- Ni (111)/1L α-In2Se3 (octahedral In down) junction: ML-r²SCAN+rVV10 with HSE06 band edges (remark: this method failed a lab check) n-type Schottky barrier -0.3 eV
- Tl (10-10)/1L BiOCl junction: ML-r²SCAN+rVV10 with HSE06 band edges (remark: this method failed a lab check) n-type Schottky barrier -0.4 eV